Estimates, from a fitted model

Columns: ML-estimated band gap [eV]; ML-estimated bulk modulus [gigapascals]; ML-estimated Debye temperature [kelvin]; ML-estimated Hill shear modulus [GPa]; ML-estimated highest phonon frequency [THz]
Pr₂Mn₃Co₆O₁₅ is 1.2 150 440 63 20.5
Ba₀.₇Sr₀.₃Si₂ is 1.3 40 320 31.7 13.8
Bi2.9La1.1Ti3O12 is 3.6 110 382 61 25.0
Li₀.₄₅Na₀.₀₅GePb₁.₇₅S₄ is 2.1 34 202 16.7 13.9
BeAl₁.₈Ga₀.₂S₄ is 4.0 90 504 48.8 16.8
Al₀.₀₉Ga₀.₉₁AgO₂ is 2.6 160 371 48.5 20.9
Y₄Se₃O₄ [Amm2] is 1.9 90 311 36.9 15.6
Gd₄TiTe₄S₄ is 0.19 51 221 26.4 10.2
FeTeF [Pnma] is 1.3 45 250 24.8 10.9
Ag₂Zn₀.₉Cd₀.₁SiSe₄ is 2.3 55 203 17.1 12.8
Cs₂Te₀.₀₄Se₀.₉₆O₆ is 3.8 18 159 7.4 29.8
Ir₀.₈Os₀.₂Se₂ is 0.59 120 235 43.8 7.93
C₀.₇₅B₀.₂₅ is 1.6 130 797 94 55.6
AgYSiSe₃S is 2.4 45 225 21.2 14.1
Eu₀.₉₉La₀.₀₁AsO₄ is 3.4 110 376 45.7 26.3
Ba₀.₉₅Eu₀.₀₅Nd₂CoS₅ is 1.4 65 275 35.1 11.1
KCePSe₄ is 2.0 23 172 11.7 12.8
CsIn₀.₉₅Ga₀.₀₅Si₂S₆ is 3.2 24 227 13.5 18.6
Sn₀.₉₈As₀.₀₂O₂ [P4₂/mnm] is 3.8 210 552 100 23.8
As₂.₈₂Cu₅N₀.₁₈O₁₄ is 2.5 58 368 32.5 31.3
Ga₁.₁₂Sb₀.₈₈Se₀.₀₁₅ is 0.59 55 257 30.6 7.28
In₁₃K₃S₂₁ is 2.2 46 226 20.0 10.5
Li1.73Cu0.27ZnSnS4 [I-4] is 2.2 44 308 21.4 12.8
Cu0.0485K0.0015TiS2 is 0.63 49 334 28.2 11.5